Predictions of a model fitted to DFT (not first-principles results):

tetragonal Ac2NTeCl (I-4m2, tetragonal) by ML-r2SCAN+rVV10 => ΔH_f -2.14 eV per atom
orthorhombic InNi6 (Cmmm, orthorhombic) by ML-r²SCAN => ΔH_f 0.03 eV per atom
tetragonal BAg8 (I4/mmm, tetragonal) by ML-r²SCAN => ΔH_f 0.18 eV per atom
P2S5 (I4/mcm) by ML-r²SCAN => ΔH_f -0.21 eV per atom